Calculated results with some random noise added

approximate HSE06 gives the V_O-V_Ti pair in tetragonal SrTiO3 (remark: sensitive to the host's soft mode; the perfect host can distort, which the reference lacks; v_Ti can rearrange into a lower defect) a binding energy (positive if they attract) (Fermi level at mid-gap) of 1.2 eV.
approximate HSE06 predicts that a single O vacancy immediately neighbouring substitutional Sr on the Zr site in baddeleyite (ZrO2) (remark: the host may rearrange around Sr_Zr–v_O(+2); the host may rearrange around Sr_Zr(0)) has a binding energy associated with Sr_Zr(0) + v_O(+2) → Sr_Zr–v_O(+2) of 0.92 eV.
approximate HSE06 predicts that a complex of O on the S sublattice and O at a site normally held by S at nearest-neighbour separation in bulk 2H-MoS2 has a binding energy (attraction positive) for O_S(0) + O_S(0) → O_S–O_S(0) of 0.51 eV.
approximate HSE06 hybrid DFT gives a C-on-Si antisite next to a vanadium substitutional on Si in 4H-SiC an association energy ($\mathrm{C_{Si}}^{0}$ + $\mathrm{vanadium_{Si}}^{0}$ -> ($\mathrm{C_{Si}}$-$\mathrm{vanadium_{Si}}$)$^{0}$, positive = bound) of 0.11 eV.
approximate HSE06 gives N_O + V_O complex [+1] in polar orthorhombic HfO2 a kinetic barrier to long-range diffusion (along [0 0 1]) of 1.09 eV.
approximate HSE06 gives a C_Si substitution next to a vacancy on the N site in β-Si3N4 (remark: C_Si–v_N can rearrange into a lower defect) a binding energy (positive if they attract) (C_Si(0) + v_N(-1) → C_Si–v_N(-1)) of 1.94 eV.
approximate DFT (r2SCAN) gives migration of the vanadium interstitial in AlAs (+2 charge state, unpaired electrons: 3) a ΔE_m for 3D migration of 1.87 eV.
approximate HSE06 predicts that a nearest-neighbor pair of silicon substituting for germanium and indium at a germanium site in germanium has a fixed-charge binding energy (q = -1) of 0.15 eV.
approximate r2SCAN predicts that Pt(i) [+2] in α-quartz SiO2 has a migration barrier (along [0 0 1]) of 0.8 eV.
approximate HSE06 predicts that a P atom occupying a Si site next to the Zr vacancy in zircon, ZrSiO4 (remark: the host may rearrange around P_Si–v_Zr(+1); P_Si–v_Zr can rearrange into a lower defect; the host may rearrange around v_Zr(0)) has a pair binding energy (P_Si(+1) + v_Zr(0) → P_Si–v_Zr(+1)) of 0.55 eV.
approximate HSE06 gives an Al atom occupying a Zr site next to C substituting for O in HfZrO4 [Pc] (an ordered alloy) (remark: the host may rearrange around C_O(+4)) a complex binding energy, Al_Zr(-1) + C_O(+4) → Al_Zr–C_O(+3) of 2.46 eV.
approximate HSE06 predicts that Zn on Ga's site next to a vacancy of P in zinc-blende GaP [F-43m] (remark: v_P can rearrange into a lower defect) has a binding energy of the pair in charge state +2 of 1.81 eV.